Machine-learning estimates, not calculations

| Formula | Theory | Remark | Work of separation [J m-2] |
|---|---|---|---|
| hexagonal Cr2AlC(10-10) on a trigonal Ni2In3(01-11) substrate | ML-r²SCAN+rVV10 | - | 1.96 |
| Fd-3m PrPt2(110) on Fm-3m K2PtCl6(110) | ML-r²SCAN+rVV10 | this method failed a lab check: work of separation | 1.69 |
| hexagonal WN(10-10) on an orthorhombic BaNb2O6(021) substrate | ML-r²SCAN+rVV10 | this method failed a lab check: work of separation | 0.38 |
| Cu(001)/Si2N2O(110) (sinoite structure) interface | ML-r²SCAN+rVV10 | this method failed its lab check | 1.71 |